# Approximate values from a learned model for materials that may not exist (not calculations)

Crystal  Symmetry  Case  Theory  Energy required to interchange two atoms on nearby lattice sites [eV]
Ta4C2BiP  P-6m2  bismuth–tantalum anti-site defect pair, charge: 0  ML-r2SCAN  5.2